- Ra2CeTcO6 in Fm-3m: ML-r2SCAN shifted to the HSE06 gap refractive index in the long-wavelength limit 2.34